| compound | symmetry | case | theory | remark | result |
|---|---|---|---|---|---|
| IrP2 | P21/c | Se on P's site, in the growth that favours it most | ML-r2SCAN with HSE06 band edges | further charges may be stable | ΔHf (EF = E_VBM + Eg/2) 0.46 eV |
| BiSbTe3 | R3m, #160 | hydrogen in an interstitial position, defect formation energy minimized over growth conditions | ML-r2SCAN+rVV10 with HSE06 band edges | further charges may be stable | ΔHf (EF = E_VBM + Eg/2) 1.59 eV |
| Ag2BeSnS4 | I-4, #82 | beryllium-on-silver antisite defect, defect formation energy minimized over growth conditions | ML-r2SCAN with HSE06 band edges | further charges may be stable | ΔHf (EF = E_VBM + Eg/2) 0.78 eV |
| gallium(III) selenide | Cc, #9 | fluorine-for-selenium substitution | an ML model of the study of a defect (r2SCAN, against HSE06's band edges) | further charges may be stable | energy of formation of the defect with the Fermi energy at the gap centre, in the growth limit that favours it 1.06 eV |
| BaSrYBiO6 | P42/n, #86 | yttrium-on-strontium antisite defect, defect formation energy minimized over growth conditions | ML-r2SCAN with HSE06 band edges | further charges may be stable | ΔHf (EF = E_VBM + Eg/2) 0.60 eV |
| CdAlAsS | R3m | Al vacancy, in the growth that favours it most | ML-r2SCAN with HSE06 band edges | further charges may be stable | ΔHf (EF = E_VBM + Eg/2) 3.36 eV |
| La3InO6 | Cmc21 | N on O's site, in the growth that favours it most | ML-r2SCAN with HSE06 band edges | further charges may be stable | ΔHf (EF = E_VBM + Eg/2) 2.62 eV |
| RaZrO3 | R-3c, #167 | interstitial zirconium, defect formation energy minimized over growth conditions | ML-r2SCAN with HSE06 band edges | further charges may be stable | ΔHf (EF = E_VBM + Eg/2) 1.19 eV |
| Cu2HfTe2Se | C2/m, #12 | erbium-for-copper substitution, defect formation energy minimized over growth conditions | ML-r2SCAN with HSE06 band edges | further charges may be stable | ΔHf (EF = E_VBM + Eg/2) 2.69 eV |
| barytocalcite Ba0.5Ca0.5CO3 | - | rubidium-for-barium substitution, defect formation energy minimized over growth conditions | ML-r2SCAN with HSE06 band edges | further charges may be stable | ΔHf (EF = E_VBM + Eg/2) -1.05 eV |
| yttrium tungstate | Pbcn, #60 | chlorine-for-oxygen substitution, defect formation energy minimized over growth conditions | ML-r2SCAN with HSE06 band edges | further charges may be stable | ΔHf (EF = E_VBM + Eg/2) 1.06 eV |
| BiAlSiO5 | P21/c, #14 | beryllium-for-aluminum substitution | an ML model of the study of a defect (r2SCAN, against HSE06's band edges, with one trapped carrier's self-interaction removed) | further charges may be stable | energy of formation of the defect with the Fermi energy at the gap centre, in the growth limit that favours it 0.43 eV |
| ordered ZnSnSb1.5As0.5 | C2, #5 | nickel-for-tin substitution | an ML model of the study of a defect (r2SCAN+rVV10, against HSE06's band edges) | further charges may be stable | energy of formation of the defect with the Fermi energy at the gap centre, in the growth limit that favours it 1.60 eV |
| Cd3BeS4 | I-42m, #121 | cadmium-on-sulfur antisite defect, defect formation energy minimized over growth conditions | ML-r2SCAN with HSE06 band edges | further charges may be stable | ΔHf (EF = E_VBM + Eg/2) 1.69 eV |
| LaRhS3 | P-1, #2 | interstitial lanthanum, defect formation energy minimized over growth conditions | ML-r2SCAN with HSE06 band edges | further charges may be stable | ΔHf (EF = E_VBM + Eg/2) 4.32 eV |
| MgZnBeS3 | Cm, #8 | interstitial sulfur, defect formation energy minimized over growth conditions | ML-r2SCAN+rVV10 with HSE06 band edges | further charges may be stable | ΔHf (EF = E_VBM + Eg/2) 1.99 eV |